Estimates, from a fitted model

Columns: ML-estimated electronic permittivity; ML-estimated volume per atom [Å³]; ML-estimated band gap E_g [electron volts]
Y3Ta2N5Se2 | 9.2 15.79 1.26
RbAsO3 (No. 221) | 2.65 16.90 4.42
Bi2Si3S9 | 6.9 23.6 1.91
Bi2NiO4 | 5.4 14.70 2.48
BaK2SnS4 | 4.15 28.7 3.30
CeYbO2.4S0.6 | 4.76 16.07 2.50
CsCuH3 | 3.43 18.00 3.45
Zn4Sn3O10 | 3.88 11.30 3.65